Surrogate-model predictions

Calculations on Pnma SrCaSi (101) with an I41/amd Sn (101) overlayer with surrogate r²SCAN+rVV10 (remark: this method failed a lab check: work of separation) yield a work of separation per unit area of 1.55 J/m^2.
Calculations on Pmc21 ScAlN2 (110) [wurtzite (10-10)] with a Fm-3m Pd (110) overlayer with surrogate r²SCAN+rVV10 (remark: this method failed a lab check: work of separation) yield a work of separation per unit area of 2.68 J/m^2.
Calculations on Pm-3m TmAu (100) with a Pm-3n V3Sb (100) overlayer with surrogate r²SCAN+rVV10 yield a work of separation per unit area of 3.29 J/m^2.
With surrogate r²SCAN+rVV10, we obtain for P63/mmc Be (0001) with a Fm-3m HgPo (110) overlayer a work of separation per unit area of 1.08 J/m^2.